These calculated values have been blurred a little, so none is exact

approximate HSE06 gives a nearest-neighbor pair of a vacancy on the Si site and Ge on the Si site in α-quartz SiO2 (remark: Ge_Si–v_Si(-1) may not be converged; Ge_Si–v_Si can rearrange into a lower defect) a ε(0/-1) measured down from the conduction band edge of 4.35 eV.

approximate HSE06 predicts that a complex of one Si atom in place of a host Hf atom and Y on the Hf sublattice at nearest-neighbour separation in monoclinic HfO2 (remark: the host may rearrange around Si_Hf–Y_Hf(+1)) has a distance of the +1/0 level below the conduction band of 5.6 eV.

approximate HSE06 gives a nitrogen atom occupying an oxygen site next to zirconium in place of one aluminum atom in α-Al2O3 (remark: N_O–Zr_Al(+4) may not be converged; the host may rearrange around N_O–Zr_Al(+4)) a +4/+2 transition level relative to the CBM (downward) of 6.99 eV.

approximate HSE06 gives the Mg_Al-N_O complex in rhombohedral LaAlO3 (remark: Mg_Al–N_O(+1) has rearranged away from the named sites; the host may rearrange around Mg_Al–N_O(+1)) a transition level below conduction band (+2/+1) of 3.64 eV.

approximate HSE06 gives P on Si's site next to a vacancy of Si in zircon, ZrSiO4 (remark: the host may rearrange around P_Si–v_Si(+2); P_Si–v_Si(+1) can rearrange into a lower defect; the host may rearrange around P_Si–v_Si(+1); P_Si–v_Si can rearrange into a lower defect; a lower state of P_Si–v_Si(+2) may be missing) a +2/+1 level below the conduction band minimum of 5.02 eV.

approximate HSE06 predicts that substitutional F on the S site with a single H interstitial as its nearest neighbour in 2H-MoS2 has a E_C − ε(+2/0) of 0.84 eV.

approximate HSE06 gives a nearest-neighbor pair of a Zr_Al substitution and a Si_Al substitution in wurtzite AlN (remark: the host may rearrange around Si_Al–Zr_Al(-1); the host may rearrange around Si_Al–Zr_Al(-2)) a E_C − ε(-1/-2) of 0.48 eV.

approximate HSE06 predicts that a N_i interstitial beside substitutional As on the Si sublattice in 4H-SiC has a depth of the +2/+1 level below the CBM of 3.21 eV.